Estimates for ideal, clean interfaces

Crystal, Method, Separation work [J/m2]
Pnnm FeP2(001) on I41/amd SrCu2O2(100), surrogate r2SCAN+rVV10, 1.53